Machine-learning estimates, not calculations

ML-r²SCAN+rVV10 predicts that Pnnm CrB4(100) on F-43m AlAs(100) (remark: this method failed a lab check: work of separation) has an ideal work of separation (W_sep) of 3.5 J m⁻².
ML-r²SCAN+rVV10 gives cubic ThN(100) grown on hexagonal Ti(0001) an ideal work of separation (W_sep) of 3 J m⁻².
ML-r²SCAN+rVV10 gives tetragonal KAlF4(001) grown on trirutile Bi2MgO6(100) an ideal work of separation (W_sep) of 0.3 J m⁻².
ML-r²SCAN+rVV10 gives Fm-3m Au(111) on Fm-3m BaF2(111) (remark: this method failed a lab check: work of separation) an ideal work of separation (W_sep) of 0.5 J m⁻².
ML-r²SCAN+rVV10 predicts that cubic TiN(100) grown on rhombohedral RbTbS2(10-14) (remark: this method failed a lab check: work of separation) has an ideal work of separation (W_sep) of 0.7 J m⁻².
ML-r²SCAN+rVV10 gives tetragonal ZnCN2(100) grown on rhombohedral Cs2O(10-14) an ideal work of separation (W_sep) of 0.9 J m⁻².
ML-r²SCAN+rVV10 gives P-3m1 Sb2Te(0001) on Fd-3m MgCu2(111) an ideal work of separation (W_sep) of 1.3 J m⁻².
ML-r²SCAN+rVV10 predicts that hexagonal PdTe(10-10) grown on orthorhombic Hf3AlN(001) has an ideal work of separation (W_sep) of 2.5 J m⁻².
ML-r²SCAN+rVV10 gives hexagonal Tm(0001) grown on orthorhombic VB(001) an ideal work of separation (W_sep) of 3.9 J m⁻².
ML-r²SCAN+rVV10 gives Fdd2 Au2O3(010) on R-3m KDyS2(0001) an ideal work of separation (W_sep) of 0.8 J m⁻².
ML-r²SCAN+rVV10 predicts that α-Ti3SiC2(0001) grown on hexagonal Hf(0001) has an ideal work of separation (W_sep) of 5.2 J m⁻².
ML-r²SCAN+rVV10 predicts that cubic AlAs(110) grown on cubic InP(100) has an ideal work of separation (W_sep) of 1.2 J m⁻².
ML-r²SCAN+rVV10 gives monoclinic HfTe3(001) grown on orthorhombic TiSi(001) an ideal work of separation (W_sep) of 1 J m⁻².
ML-r²SCAN+rVV10 predicts that rhombohedral GeSb2Te4(0001) grown on trigonal MgI2(0001) has an ideal work of separation (W_sep) of 0.2 J m⁻².
ML-r²SCAN+rVV10 gives P42/mnm MoO2(100) on Pm-3m ScAl3(100) an ideal work of separation (W_sep) of 2.5 J m⁻².
ML-r²SCAN+rVV10 gives hexagonal Ru(0001) grown on tetragonal InGaAs2(100) [zincblende (110)] (remark: this method failed a lab check: work of separation) an ideal work of separation (W_sep) of 2.7 J m⁻².